Compound	Space group	Case	Functional	Remark	(+1/0) CTL above the VBM [eV]
AgCdInSe3	#8	Cd-site Gd	ML-r²SCAN+rVV10 with HSE06 band edges	further charges may be stable; 4f levels left out	0.7
BaSrAg2Te2F2	P4mm	F vacancy	ML-hybrid DFT (HSE06)	further charges may be stable	1.5
KTbS2	#166	Tb-site Cr	ML-r²SCAN+rVV10 with HSE06 band edges	further charges may be stable; 4f levels left out	0.5
In3AsP2	Cc	Te on P's site	ML-DD-RSH-CAM	further charges may be stable	1.1
BaGeF6	R-3m	Cr on Ge's site	ML-DD-RSH-CAM	further charges may be stable	2.4
ScF3	#221	interstitial H atom	ML-hybrid DFT (HSE06)	further charges may be stable	6.5
Bi4SeTe5	#12	Te vacancy	ML-DD-RSH-CAM	further charges may be stable	0.4
SmCuW2O8	#2	O vacancy	ML-DD-RSH-CAM	further charges may be stable; 4f levels left out	2.2
Li3TaO4	C2/c	N on O's site	ML-r²SCAN with HSE06 band edges	further charges may be stable	1.7
HgCdTe2	#115	interstitial H atom	ML-hybrid DFT (HSE06)	further charges may be stable	0.7
Be2SrZnSe4	I-42m	Li on Zn's site	ML-r²SCAN+rVV10 with HSE06 band edges	further charges may be stable	0.2
C24H18Cl4N2O8	#2	H vacancy	ML-r²SCAN with HSE06 band edges	further charges may be stable	1.0
ZnInAsTe	#160	Zn-site O	ML-r²SCAN+rVV10 with HSE06 band edges	further charges may be stable	0.2
BiVSiO6	P1	Pt on Si's site	ML-r²SCAN with HSE06 band edges	further charges may be stable	1.2
Li2TaNbO6	#146	Ta-site W	ML-r²SCAN with HSE06 band edges	further charges may be stable	4.2
LiCuTe	#166	Cu-site Ni	ML-hybrid DFT (HSE06)	further charges may be stable	0.2
Ca3TeO6	#14	Ca-site Sm	ML-hybrid DFT (HSE06)	further charges may be stable; 4f levels left out	4.6
Y7As3Se6	#12	Y-site Sb	ML-hybrid DFT (HSE06)	further charges may be stable	0.5
SeSn2O4	P42/mbc	In on Sn's site	ML-DD-RSH-CAM	further charges may be stable	0.7
K2Na4Zn2O5	#136	O-site Cl	ML-hybrid DFT (HSE06)	further charges may be stable	3.1
MoS2	#194	S-site Cl	ML-r²SCAN+rVV10 with HSE06 band edges	further charges may be stable	0.9
Ba2TiO4	P21/c	Sm on Ti's site	ML-hybrid DFT (HSE06)	further charges may be stable; 4f levels left out	1.3
AgAlGe2O6	#15	Al-site Mn	ML-r²SCAN with HSE06 band edges	further charges may be stable	0.7
BN	#186	B-site Si	ML-DD-RSH-CAM	further charges may be stable	6.6
MgZn3S4	#215	S on the Zn site	ML-r²SCAN with HSE06 band edges	further charges may be stable	0.8
Mg2HfO4	#12	Hf-site Nb	ML-DD-RSH-CAM	further charges may be stable	4.3
Ga3PTe3	#9	Ga-site Rh	ML-r²SCAN+rVV10 with HSE06 band edges	further charges may be stable	0.0
LiCuCO3	P21/c	S on O's site	ML-r²SCAN with HSE06 band edges	further charges may be stable	0.3
PNF2	#36	N-site Sb	ML-hybrid DFT (HSE06)	further charges may be stable	1.8
MgP2O6	C2/c	O vacancy	ML-DD-RSH-CAM	further charges may be stable	4.1
SrCuScSe3	#11	Sr-site Li	ML-r²SCAN with HSE06 band edges	further charges may be stable	0.0
Zn2O	Pn-3m	Sc on O's site	ML-hybrid DFT (HSE06)	further charges may be stable	0.8